Dy2(MoO4)3 (space group Pbcn, #60), (100) surface by ML-r²SCAN (remark: 4f levels left out) → valence band maximum below the vacuum level 8.23 eV
V3SiB6O12NI (space group I-4c2), (001) surface by ML-r2SCAN+U → valence band maximum below the vacuum level 5.36 eV
Ba2Zr3O8 (space group P-3), (0001) surface by ML-r²SCAN → valence band maximum below the vacuum level 3.68 eV
YSbO4 (space group Cmmm), (010) surface by ML-r²SCAN → valence band maximum below the vacuum level 7.34 eV
CsNaGdTaO5 (space group P4/nmm), (001) surface by ML-r²SCAN → valence band maximum below the vacuum level 3.40 eV
Y2O2Te (space group P-3m1), (01-11) surface by ML-r²SCAN → valence band maximum below the vacuum level 4.16 eV
RbTaSb2O8 (space group P-3, #147), (0001) surface by ML-r2SCAN+U+rVV10 → valence band maximum below the vacuum level 6.34 eV
C6H6N4O2 (space group P-1), (011) surface by ML-r²SCAN → valence band maximum below the vacuum level 6.21 eV
silver aluminum telluride (space group P-4m2, #115), (100) surface by ML-r²SCAN → valence band maximum below the vacuum level 5.39 eV
ZnAlTa2N5 (space group Cm, #8), (010) surface by ML-r²SCAN → valence band maximum below the vacuum level 5.15 eV
RbDyZnSe3 (space group Cmcm, #63), (010) surface by ML-r²SCAN (remark: 4f levels left out) → valence band maximum below the vacuum level 3.30 eV
LiAlWS5 (space group R-3m, #166), (11-26) surface by ML-r²SCAN → valence band maximum below the vacuum level 6.12 eV
lutetium pyrogermanate (space group C2/m, #12), (110) surface by ML-r²SCAN → valence band maximum below the vacuum level 7.11 eV
RbBaHf6N9 (space group P312, #149), (2-1-12) surface by ML-r²SCAN → valence band maximum below the vacuum level 3.40 eV
ZrSi2N4 (space group P-3m1, #164), (0001) surface by ML-r²SCAN → valence band maximum below the vacuum level 6.64 eV
La3Co2Sb3O14 (space group R-3m, #166), (01-12) surface by ML-r²SCAN → valence band maximum below the vacuum level 4.12 eV